Estimated by a model fitted to DFT

Task: estimate the surrogate r2SCAN+rVV10 result for Pm-3m LaCd(100) on F-43m ZnSe(110) (remark: this method failed a lab check: work of separation).
Answer: work of separation 1.7 J/m²

Q: What does surrogate r2SCAN+rVV10 give for the P6_3/mmc PtSb(10-11)/Cmcm CrB(010) interface?
A: The work of separation is 3.2 J/m².

Task: estimate the surrogate r2SCAN+rVV10 result for the Cmcm NiB(111)/Pnma SrGd2O4(100) interface (remark: this method failed a lab check: work of separation).
Answer: work of separation 0.6 J/m²

Q: What does surrogate r2SCAN+rVV10 give for the Pm-3m ThRh3(100)/P-6m2 WN(10-12) interface?
A: The work of separation is 5.7 J/m².

Q: What does surrogate r2SCAN+rVV10 give for the R3m NiS(02-21)/Fm-3m Au(110) interface?
A: The work of separation is 1.4 J/m².

Task: estimate the surrogate r2SCAN+rVV10 result for Ta2C(0001) with a La(111) overlayer (remark: this method has passed no lab check, and failed one on pairs that react).
Answer: work of separation 3.1 J/m²

Task: estimate the surrogate r2SCAN+rVV10 result for the Im-3m W(110)/Pbam Bi2Al4O9(010) interface (remark: this method failed a lab check: work of separation).
Answer: work of separation 1.8 J/m²

Q: What does surrogate r2SCAN+rVV10 give for V2O5(001) with a Co(0001) overlayer (remark: this method failed a lab check: a work of adhesion's change between two substrates)?
A: The work of separation is 1.3 J/m².

Q: What does surrogate r2SCAN+rVV10 give for the Ia-3 Pr2O3(100)/Fm-3m BaTe(100) interface?
A: The work of separation is 0.8 J/m².

Q: What does surrogate r2SCAN+rVV10 give for P-3m1 SrZn2As2(0001) on Fm-3m Rb2Se(111)?
A: The work of separation is 0.4 J/m².

Task: estimate the surrogate r2SCAN+rVV10 result for the P6_3/mmc ZrNi3(0001)/P6_3/mmc Nb2AlC(0001) interface.
Answer: work of separation 4.8 J/m²

Q: What does surrogate r2SCAN+rVV10 give for the P4/mmm CoPt(100)/P6_3mc CdS(11-20) interface (remark: this method failed a lab check: work of separation)?
A: The work of separation is 1.5 J/m².